Formula & Symmetry & System & Theory & Remark & Result \\
\hline
YMg7Ti32Al40 & I4/mmm & - & ML-r²SCAN & - & bare plasma frequency ω$_{pl}$ 1.91 eV \\
Cs$_{2}$SrCdI$_{6}$ & R3 & - & ML-r2SCAN+rVV10 & - & m$_{h}$ 2.58 mₑ \\
BaRhAgH$_{6}$ & F$\bar{4}$3m & - & ML-r²SCAN & - & total (electronic + ionic) dielectric constant 12.7 \\
CsI (cesium iodide) & Cmcm & (001) surface, from the bulk band edges & ML-HSE & - & E$_{vac}$ − E$_{VBM}$ 5.97 eV \\
ZnTe(001)/HfMo$_{2}$ interface & - & - & ML-r2SCAN with HSE06 band edges & this method failed a lab check & n-type Schottky barrier 1.24 eV \\
amorphous Ge$_{26}$As$_{27}$Se$_{47}$ (at.%) & - & - & ML-r2SCAN with HSE06's shift & a learned potential made the glass; this method failed a lab check & predicted E$_{Tauc}$ 1.25 eV \\
amorphous La$_{2}$O$_{3}$–SiO$_{2}$–Nb$_{2}$O$_{5}$ (43.4 mol% La$_{2}$O$_{3}$, 52.9 mol% SiO$_{2}$, 3.7 mol% Nb$_{2}$O$_{5}$) & - & - & ML-r²SCAN & a learned potential made the glass & energy of formation (E$_{form}$) -3.44 eV atom⁻¹ \\
orthorhombic InS(100)/orthorhombic YScO$_{3}$(100) & - & - & ML-r2SCAN+rVV10 with HSE06 band edges & - & band offset VBM(InS) − VBM(YScO$_{3}$) 0.99 eV \\
CsRb$_{2}$H$_{6}$S$_{3}$N$_{3}$O$_{9}$ & P2$_{1}$/c & - & ML-r²SCAN & - & shear modulus G 9.2 GPa \\
amorphous Ge$_{18}$Sb$_{35}$Se$_{8}$S$_{39}$ (at.%) & - & - & ML-r²SCAN & a learned potential made the glass & total dielectric constant (electronic + ionic) 19.3 \\
Sc5Zr5Ge6 & Amm2 & (011) surface & ML-GGA-PBEsol & - & work function φ 3.56 eV \\
amorphous HfO$_{2}$–La$_{2}$O$_{3}$–ZrO$_{2}$ (44.3 mol% HfO$_{2}$, 19.8 mol% La$_{2}$O$_{3}$, 35.9 mol% ZrO$_{2}$) & - & - & ML-r2SCAN+rVV10 & a learned potential made the glass & formation energy relative to the pure elements -3.75 eV atom⁻¹ \\
amorphous Ge$_{32}$As$_{6}$Se$_{62}$ (at.%) & - & - & ML-r²SCAN & a learned potential made the glass & total dielectric constant (electronic + ionic) 9.8 \\
Sr$_{2}$MgZn$_{3}$ & Fmmm & - & ML-r²SCAN & - & bare plasma frequency ω$_{pl}$ 4.73 eV \\
Zn$_{0.75}$Mg$_{0.25}$Se/GaAs heterostructure (substrate: InP(110)) & - & - & ML-HSE06 + SOC & this method failed a lab check & band offset CBM(GaAs) − CBM(Zn$_{0.75}$Mg$_{0.25}$Se) -0.45 eV \\
RhIn on H-terminated diamond(001) & - & - & ML-r2SCAN with HSE06 band edges & this method failed a lab check & n-type Schottky barrier 4.91 eV \\
NaLiZnSiTe$_{4}$ & Pc & temperature: 300 & ML-r2SCAN+rVV10 & - & mean κ$_{lat}$ at 300 K with no phonon–isotope scattering (r2SCAN phonon BTE) 0.94 W/m·K \\
BL Bi$_{3}$Br$_{8}$ & - & - & ML-r2SCAN+rVV10 & this method failed a lab check & interfacial work of separation 0.214 J/m² \\
Sr$_{2}$GaNbO$_{6}$ & Fm$\bar{3}$m & - & ML-evGW0 & - & predicted electronic band gap 5.74 eV \\
Sn & Fd-3m & dilute Cu solute & ML-r²SCAN & - & solution energy relative to the elemental solute 1.29 eV \\
Si$_{9}$H$_{12}$N$_{2}$O$_{6}$ & P1 & - & ML-r2SCAN+rVV10 & - & CBM effective mass 2.45 mₑ \\
Y$_{2}$VCu$_{2}$Mo$_{2}$O$_{10}$ & R3 & - & ML-HSE & - & electronic dielectric constant 6.19 \\
BaRh$_{4}$Ge$_{12}$ & Im$\bar{3}$ & migration of the Ba vacancy, path: the easiest & ML-r2SCAN on a learned potential's paths & - & activation barrier for hopping 3.81 eV \\
amorphous B53Ni47 oxide & - & - & ML-r²SCAN & a learned potential made the glass & total dielectric constant (electronic + ionic) 6.95 \\